## Tm5Cr5Ag2Ge3 (space group Amm2)
ML-r2SCAN results
incompressibility: 84 GPa

## Rb3GdSb2O6 (space group P-3m1)
ML-r2SCAN results
incompressibility: 45 GPa

## CoFeO3 (space group R-3)
ML-r2SCAN+U results
incompressibility: 230 GPa

## NaSr3ZnGe6 (space group Imm2)
ML-r2SCAN results
incompressibility: 46 GPa